Approximate values from a learned model for real and hypothetical materials:

We ran ML-HSE on the (0001) face of aluminum antimonide (AlSb3) (P63mc, No. 186) (from the bulk band edges) and found that its valence band maximum below the vacuum level is 4.76 eV.
When monolayer PbI2 on Ti(0001) is calculated with ML-r2SCAN+rVV10, the unrelaxed work of separation W_sep is 3.08 J m-2.
When Ag(111) on Al2SiO5(101) (andalusite structure) is calculated with ML-r2SCAN+rVV10 with HSE06 band edges, the E_c − E_F at the interface is 2.77 eV.
When MoHOF (P-1, No. 2) is calculated with ML-r2SCAN+U, the m_e* is 3.0 m_e.
We ran ML-r2SCAN+D4 on CuGeIrS4 (Imma, No. 74) and found that its predicted bandgap energy is 0.87 eV.
We ran ML-r²SCAN on Ca3Cu2Pd2As4 (P-3m1) and found that its heat of formation is -0.87 eV atom⁻¹.
We ran ML-RPBE on the (001) surface of Ni4Se3 (P2/m) and found that its hydrogen adsorption energy calculated with the RPBE functional is 0.21 eV.
We ran ML-r2SCAN+rVV10 on calcium aluminum fluoride (CaAl2F8) (I41/acd, No. 142) and found that its m_e* is 0.59 m_e.
When a dilute Ge solute in In (I41/amd) is calculated with ML-r²SCAN, the heat of solution ΔH_sol from the pure element is 0.69 eV.
We ran an ML model of a learned potential on melt-quenched amorphous Al0.48Y0.44Si0.08Ox and found that its density is 3.98 g/cm3.
We ran ML-r2SCAN+rVV10 with HSE06 band edges on Pb(001) on Sr-terminated SrHfO3(010) and found that its E_c − E_F at the interface is 2.82 eV.
When NaGaSiO4 (R3, No. 146) is calculated with ML-r2SCAN+U and HSE06, the high-frequency dielectric constant is 2.42.
When the (111) surface of PdPt6Sb (P4/mmm) is calculated with ML-r²SCAN, the Cl adsorption energy (r2SCAN) is -0.91 eV.
When amorphous Y0.6Ge0.4O1.7 on Si is calculated with ML-r2SCAN with hybrid band edges (remark: a learned potential made the glass; this method failed a lab check), the conduction-edge offset (insulator relative to the semiconductor) is 1.29 eV.
We ran an ML model of a dielectric-dependent hybrid + SOC on the interface of K0.5Ag0.5NbO3 with AgNb0.75Sb0.25O3, coherently strained to (001)-oriented PrScO3 (remark: this method failed a lab check) and found that its VBO (first layer − the second layer) is -0.13 eV.
When ZrSn2Te3PtSe5 (R-3m, No. 166) is calculated with ML-r2SCAN+rVV10 (remark: without LO-TO splitting), the highest phonon wavenumber at q = 0 (without LO–TO splitting) is 242 cm-1.